Surrogate-model predictions

* monoclinic HfO2 [P21/c], complex of S at an O site and a K atom at an interstitial site: ML-predicted HSE06 neutral binding energy 0.38 eV
* 3C-SiC, Nb_Si-V_Si pair with charge +2: estimated r2SCAN migration enthalpy 5.02 eV